# Output of a DFT surrogate for possibly hypothetical materials

With ML-r2SCAN+rVV10, we obtain for ordered Al0.9375Ga0.0625N (P3m1) a formation energy of -1.62 eV per atom.
Calculations on KSrMoF6 (P-31c) with ML-r2SCAN+U yield a formation energy of -3.33 eV per atom.
Calculations on tetragonal GeO2 (110) deposited on trigonal HfS2 (0001) with ML-r2SCAN+rVV10 with HSE06 band edges yield a VBM of the film relative to the substrate of -2.67 eV.
With ML-r²SCAN, we obtain for Ir2 Li1 Ni5 Si4 (R3m) a plasma energy ħω_p of 4.18 eV.
With ML-r²SCAN, we obtain for a neutral N vacancy in Au1 Ca6 N1 (C2/m) (μ_N at the N-rich limit) a formation energy E_f of 2.75 eV.
With an ML model of a dielectric-dependent hybrid with spin–orbit coupling, we obtain for BiGaO3/LiTaO3 on KNb0.75Sb0.25O3(001) (remark: this method failed a lab check) a VBM of the first layer relative to the second layer of 0.82 eV.
Calculations on a Cs1 In4 Ni3(0001) slab (R-3m) with ML-RPBE yield a workfunction of 1.78 eV.
Calculations on crystalline TaTi/a-HfO2, with 4.5 O/nm² at the interface with ML-r²SCAN (remark: a learned potential made the glass) yield an unrelaxed work of adhesion of 3.48 J/m².